Values estimated by a neural network for real and hypothetical materials (not calculations)

With ML-r²SCAN, from the Fermi surface, we obtain for Zr$_{3}$Nb (space group Cmcm, No. 63) a mean plasma frequency of 3.78 eV.
With ML-r²SCAN+rVV10, we obtain for Sr$_{2}$ZnBi$_{4}$ (space group I4/mmm, No. 139) a plasma energy of 5.60 eV.
Calculations on Ca$_{3}$Sc$_{3}$C$_{4}$ (space group Amm2, No. 38) with ML-r2SCAN meta-GGA yield a plasma energy of 1.80 eV.
Calculations on BaAg$_{6}$Pd$_{6}$ (space group Immm, No. 71) with ML-r2SCAN meta-GGA yield a plasma energy of 4.17 eV.
With ML-r2SCAN meta-GGA, we obtain for Ba5Hf10Zn5Fe2Sn3 (space group Imm2) a plasma energy of 1.73 eV.
Calculations on TmOs$_{2}$Ge$_{2}$ (space group I4/mmm, No. 139) with ML-r2SCAN meta-GGA yield a plasma energy of 4.52 eV.
With ML-r2SCAN meta-GGA, we obtain for Mg$_{3}$Ga$_{6}$Ge (space group Immm, No. 71) a plasma energy of 6.01 eV.
Calculations on VNi$_{2}$Bi (space group I4/mmm, No. 139) with ML-r2SCAN meta-GGA yield a plasma energy of 3.17 eV.
Calculations on CsCo$_{2}$Si$_{2}$ (space group I4/mmm, No. 139) with ML-r²SCAN, from the Fermi surface yield a mean plasma frequency of 3.05 eV.
With ML-r2SCAN meta-GGA, we obtain for LaCaAgGe$_{2}$ (space group I-4m2, No. 119) a plasma energy of 2.83 eV.
Calculations on Ca$_{3}$Pt$_{2}$Ga$_{2}$ (space group Pm, No. 6) with ML-r2SCAN meta-GGA yield a plasma energy of 3.45 eV.
Calculations on Ta$_{10}$C$_{3}$N$_{6}$ (space group P31m, No. 157) with ML-r2SCAN meta-GGA yield a plasma energy of 2.47 eV.